Estimated by a model fitted to DFT

At the ML-predicted HSE06 level, the C_F-Cl_i pair in fluorite CaF2 shows a pair binding energy at total charge +5 of 1.26 eV.